Estimated by a model fitted to DFT

Calculations on the Pt2Si3 (0001)/Cu2S (102) interface with surrogate r²SCAN+rVV10 (remark: this method failed a lab check: work of separation) yield a work of separation (WoS) of 1.74 J/m^2.

With surrogate r²SCAN+rVV10, we obtain for a CoAl (110)/C40-type NbSi2 (0001) stack (remark: this method has passed no lab check, and failed one on pairs that react) an interfacial cleavage energy of 4.06 J/m^2.

Calculations on the MgH2 (100)/BaMg2As2 (10-11) interface with surrogate r²SCAN+rVV10 yield a work of separation (WoS) of 0.51 J/m^2.

Calculations on the YbIn (110)/Sb (0001) interface with surrogate r²SCAN+rVV10 yield a work of separation (WoS) of 1.03 J/m^2.

Calculations on the Ta2N (0001)/ZrB2 (0001) interface with surrogate r²SCAN+rVV10 yield a work of separation (WoS) of 8.96 J/m^2.

With surrogate r²SCAN+rVV10, we obtain for the HfW2 (100)/LiOH (001) interface (remark: this method failed a lab check: work of separation) a work of separation (WoS) of 1.21 J/m^2.

With surrogate r²SCAN+rVV10, we obtain for the FeNi (101)/CoSi (100) interface a work of separation (WoS) of 4.12 J/m^2.

With surrogate r²SCAN+rVV10, we obtain for the ThCl4 (100)/hexagonal CdSe (10-10) interface a work of separation (WoS) of 0.18 J/m^2.

With surrogate r²SCAN+rVV10, we obtain for the Ca2Sn (001)/t-ZrO2 (001) interface a work of separation (WoS) of 1.18 J/m^2.

With surrogate r²SCAN+rVV10, we obtain for the PtCoO2 (01-12)/Ag2SiO3 (010) interface (remark: this method failed a lab check: work of separation) a work of separation (WoS) of 1.18 J/m^2.

Calculations on Fd-3m MgCu2(100) on P213 CoSi(100) with surrogate r²SCAN+rVV10 yield a work of separation (WoS) of 2.72 J/m^2.

With surrogate r²SCAN+rVV10, we obtain for the KTaO3 (110)/RbCl (110) interface a work of separation (WoS) of 0.5 J/m^2.

Calculations on the Au (111)/Ru2Si (100) interface with surrogate r²SCAN+rVV10 yield a work of separation (WoS) of 3 J/m^2.

Calculations on the HfN (100)/KTbS2 (10-11) interface with surrogate r²SCAN+rVV10 (remark: this method failed a lab check: work of separation) yield a work of separation (WoS) of 0.93 J/m^2.

With surrogate r²SCAN+rVV10, we obtain for the TaSi2 (10-10)/hexagonal YSi2 (10-10) interface a work of separation (WoS) of 2.77 J/m^2.

With surrogate r²SCAN+rVV10, we obtain for the Pt2Si (100)/Pd7Se2 (001) interface a work of separation (WoS) of 2.78 J/m^2.

Calculations on Pm-3m YMg(100) on F-43m SiGe(110) with surrogate r²SCAN+rVV10 (remark: this method failed a lab check: work of separation) yield a work of separation (WoS) of 2.89 J/m^2.

Calculations on Fm-3m Ag(110) on P42/mnm Bi2MgO6(110) with surrogate r²SCAN+rVV10 (remark: this method failed a lab check: work of separation) yield a work of separation (WoS) of 2.11 J/m^2.

Calculations on the hexagonal GaN (10-10)/SrUO4 (01-12) interface with surrogate r²SCAN+rVV10 yield a work of separation (WoS) of 1.1 J/m^2.

Calculations on the NiAl (110)/AlP (110) interface with surrogate r²SCAN+rVV10 (remark: this method failed a lab check: work of separation) yield a work of separation (WoS) of 1.53 J/m^2.

With surrogate r²SCAN+rVV10, we obtain for the NbAs (103)/NbGa3 (112) interface a work of separation (WoS) of 2.15 J/m^2.

Calculations on the V2AlC (0001)/AgAlTe2 (110) interface with surrogate r²SCAN+rVV10 (remark: this method failed a lab check: work of separation) yield a work of separation (WoS) of 2.44 J/m^2.

Calculations on the LuMg (110)/LaMg3 (111) interface with surrogate r²SCAN+rVV10 yield a work of separation (WoS) of 1.82 J/m^2.

With surrogate r²SCAN+rVV10, we obtain for Pm-3m BaMoO3(110) on P4/nmm SrHBr(001) (remark: this method failed a lab check: work of separation) a work of separation (WoS) of 0.79 J/m^2.